W3Zr on amorphous SiO2; ML-r²SCAN (remark: a learned potential made the glass); unrelaxed Wad 2.41 J m-2
triclinic W3Si2O13 (P1, #1); ML-r²SCAN+U and HSE06; εs 19.2
InAlP2 (R3m), P vacancy, in the growth that favours it most; ML-r²SCAN with HSE06 band edges (remark: further charges may be stable); defect formation energy E^f for a mid-gap Fermi level 1.90 eV
amorphous Zr0.75Si0.25O2; ML-r²SCAN with HSE06's shift (remark: a learned potential made the glass; this method failed a lab check); estimated E_Tauc 5.28 eV
amorphous Hf0.46Si0.31Ta0.23O2.115; ML-r²SCAN+rVV10 (remark: a learned potential made the glass); ρ 6.61 g/cm^3
orthorhombic Sc2HfFe3 (103) surface (Cmcm, #63); ML-r²SCAN; surface formation energy 1.85 J m-2
MgF2 (Pnma), Li on Mg's site; ML-r²SCAN with HSE06 band edges (remark: further charges may be stable); (+/0) level relative to the valence band maximum 1.10 eV
monoclinic BaCd2F6 (C2/m, #12); ML-r²SCAN; rigidity modulus 14.7 GPa